Estimates, from a fitted model

Columns: ML-estimated band gap energy [eV]; ML-estimated thermal conductivity [W m⁻¹ K⁻¹]; ML-estimated bulk modulus K [GPa]
LiBOF2 is 9.07, 3.3, 38.4
Br4.4I0.6Nb is 1.68, 0.68, 11.2
Cd0.4Ba0.6Ga2O4 is 3.96, 3.0, 93
AlPSe4 is 2.36, 2.1, 20.9
hexagonal Mo0.18S1.44Se0.56Sn0.82 [No. 187] is 1.33, 2.0, 30.5
Mg0.92Co0.08O is 4.62, 11, 164
K0.8Na0.2SnSb is 0.51, 1.1, 25.0
Mn0.6Co0.4As2O4 is 2.87, 2.1, 48.1
Cs3.4Ag0.6HgSe4HO0.5 is 1.56, 0.32, 17.8
ErBiW0.86Mo1.14O9 is 2.87, 1.4, 86
Zn0.99Y0.01O [P63mc] is 3.28, 29, 140
Ba0.51Ge0.49Se is 1.84, 1.0, 33.6
CsCuTeF is 1.15, 3.2, 23.6
Al0.89Ga0.11As0.533Sb0.467 is 1.56, 10, 66
FeSi3SnP4 is 0.97, 4.3, 96
CsV(LiS2)2 is 2.08, 1.4, 21.5
KCoS3 is 1.24, 2.1, 27.6
O11P2SrV2 is 2.38, 2.3, 82
YNb2NO5 is 2.47, 2.6, 176
CsTb9Cd2.4Hg1.6Se18 is 1.68, 0.9, 53
Al0.6In0.4N is 3.23, 22, 173
Hg3SbPS3 is 1.70, 0.62, 30.0
ordered KSe0.5S1.5 is 2.27, 0.9, 15.2
SbBr5 is 2.19, 0.79, 7.8
Li5InTe4 is 2.14, 1.8, 24.2
Ga2Se5Sn2 is 1.55, 1.0, 32.6
Li2EuSiS4 is 2.68, 1.9, 46.0
Al0.07Ga0.93CuTe2 is 1.34, 4.9, 52
Y0.67S0.6O1.4 is 4.07, 4.2, 95
SnBiPO4 [Pnma] is 2.74, 1.6, 35.6
Y2MgS4 is 3.31, 3.4, 70
DyCl2.85Br0.15 is 5.87, 1.0, 30.6